# Estimates from a network trained on simulations for real and hypothetical materials (not calculations)

According to ML-r2SCAN+rVV10, a film of Cu(111) [Fm-3m] on FeCo(110) [Pm-3m] has a junction contact potential of -0.07 eV. At the ML-r2SCAN level, Pd14 Sc1 Ta1 in P4/mmm shows a width of the hyperbolic frequency range of 0.000 eV. According to ML-r2SCAN, Ga24 Mo1 Ta11 in C2 has a net magnetic moment μ of 0.001 μ_B/atom. At the ML-r2SCAN+rVV10 level, Cd(0001) on MoB(110) (α-MoB structure) (remark: this method failed a lab check) shows a contact angle (CA) of 0 deg. According to ML-r2SCAN, Ca1 I4 S1 in C2/m has a r2SCAN gap without SOC of 1.43 eV. At the ML-r2SCAN level, Zr2TiMn3SiGe2 in P4mm shows a ρλ of 29.6 ×10⁻¹⁶ Ω m². According to ML-r2SCAN shifted to the HSE06 gap, PbMg39O40 in Fmmm has a refractive-index anisotropy at 589 nm of 0.0125. At the ML-r2SCAN+rVV10 level, Mn1 Ni3 Se8 in R-3m shows a max. atomic-sphere spin moment m_s of 3.08 μB. According to ML-r2SCAN+SOC, InBi2O4Cl in P21/c has a band gap E_g including spin-orbit coupling (r2SCAN) of 2.67 eV. According to ML-r2SCAN, Ca2 Ga1 Pd3 in R-3m has an optical absorption per unit volume of a small spherical particle in water between 400 and 700 nm of 26.4 μm²/μm³. At the ML-r2SCAN level, As7 Cu6 La6 N3 Ni2 Sr1 in P-6m2 shows an ε″ (interband, 0.5 eV) of 5.5. According to ML-r2SCAN, SiZr9Ge2 in P4/mmm has a maximum ρλ over the transport axes of 18.1 ×10⁻¹⁶ Ω m².